Surrogate-model predictions

Formula; Space group; Case; Method; Result
hafnon (hafnium silicate); -; (Fe_Hf–V_O) defect complex; ML-estimated hybrid DFT (HSE06); Eb (energy released on pairing) for Fe_Hf[−] + V_O[2+] ⇌ (Fe_Hf–V_O)[+] 1.34 eV
o-hafnium oxide; #29; (Ca_Hf–Mg_Hf) defect complex; ML-hybrid DFT (HSE06); Eb (energy released on pairing) for Ca_Hf[2−] + Mg_Hf[2−] ⇌ (Ca_Hf–Mg_Hf)[4−] -0.57 eV
α-quartz SiO2; P3221; Ba on Si's site next to interstitial Li; ML-hybrid DFT (HSE06); Eb (energy released on pairing) for Ba_Si[0] + Li_i[+] ⇌ (Ba_Si–Li_i)[+] 1.28 eV
rutile SnO2; P42/mnm; N on O's site next to interstitial Cr; surrogate hybrid DFT (HSE06); Eb (energy released on pairing) for N_O[0] + Cr_i[3+] ⇌ (N_O–Cr_i)[3+] 0.6 eV
cubic scandium oxide; -; (Ge_Sc–F_i) defect complex; estimated hybrid DFT (HSE06); Eb (energy released on pairing) for Ge_Sc[−] + F_i[−] ⇌ (Ge_Sc–F_i)[2−] 0.05 eV
4H-silicon carbide; -; (Bi_Si–N_i) defect complex; ML-hybrid DFT (HSE06); Eb (energy released on pairing) for neutral defects 1.44 eV
m-zirconia; -; (S_O–W_Zr) defect complex; surrogate hybrid DFT (HSE06); Eb (energy released on pairing) for S_O[0] + W_Zr[0] ⇌ (S_O–W_Zr)[0] 0.49 eV
silicon-I; -; (Se_Si–Co_i) defect complex; ML-estimated hybrid DFT (HSE06); Eb (energy released on pairing) for Se_Si[0] + Co_i[0] ⇌ (Se_Si–Co_i)[0] 0.63 eV
CuAu-type InGaAs2; -; (Sb_In–Te_As) defect complex, an ordered alloy; ML-hybrid DFT (HSE06); Eb (energy released on pairing) for Sb_In[2+] + Te_As[+] + 2 e⁻ ⇌ (Sb_In–Te_As)[+] -0.4 eV
2H-MoS2; P63/mmc; Sn on Mo's site next to a vacancy of S; estimated hybrid DFT (HSE06); Eb (energy released on pairing) for Sn_Mo[−] + V_S[0] ⇌ (Sn_Mo–V_S)[−] 0.86 eV
zinc-blende SiGe; -; substitutional Ga impurity at the Si site adjacent to a substitutional vanadium impurity at the Ge site, an ordered alloy; ML-hybrid DFT (HSE06); Eb (energy released on pairing) for neutral defects 1.64 eV
HZO; #7; (In_Zr–Na_i) defect complex, an ordered alloy; surrogate hybrid DFT (HSE06); Eb (energy released on pairing) for neutral defects 5.05 eV
zinc-blende gallium phosphide; #216; (C_Ga–F_i) defect complex; estimated hybrid DFT (HSE06); Eb (energy released on pairing) for C_Ga[+] + F_i[−] ⇌ (C_Ga–F_i)[0] 0.99 eV
bixbyite indium oxide; -; (Ga_In–Lu_In) defect complex; ML-predicted hybrid DFT (HSE06); Eb (energy released on pairing) for Fermi level at the host's own trapped hole's level 0.13 eV
wurtzite ZnO; P63mc; Al on Zn's site next to interstitial Zn; ML-hybrid DFT (HSE06); Eb (energy released on pairing) for Al_Zn[+] + Zn_i[2+] ⇌ (Al_Zn–Zn_i)[3+] -1.08 eV
α-gallium nitride; -; (O_N–Cl_i) defect complex; ML-estimated hybrid DFT (HSE06); Eb (energy released on pairing) for Fermi energy at the valence band edge -0.39 eV
BN; F-43m; Ga on B's site next to Ge on B's site; surrogate hybrid DFT (HSE06); Eb (energy released on pairing) for neutral defects 0.5 eV
zinc-blende cadmium telluride; #216; (Re_Cd–Li_i) defect complex; ML-estimated hybrid DFT (HSE06); Eb (energy released on pairing) for Re_Cd[+] + Li_i[+] ⇌ (Re_Cd–Li_i)[2+] -0.29 eV
diamond-cubic germanium; -; (Au_Ge–Sb_Ge) defect complex; estimated hybrid DFT (HSE06); Eb (energy released on pairing) for Au_Ge[−] + Sb_Ge[+] ⇌ (Au_Ge–Sb_Ge)[0] 0.54 eV
IGZO; #10; (F_O–S_O) defect complex, an ordered alloy; ML-hybrid DFT (HSE06); Eb (energy released on pairing) for F_O[+] + S_O[4+] ⇌ (F_O–S_O)[5+] -1.14 eV
α-tin monoxide; #129; (Na_Sn–Si_Sn) defect complex; ML-estimated hybrid DFT (HSE06); Eb (energy released on pairing) for neutral defects 0.3 eV
β-Si3N4; P63/m; B on Si's site next to C on N's site; ML-predicted hybrid DFT (HSE06); Eb (energy released on pairing) for Fermi energy at the conduction band edge -0.94 eV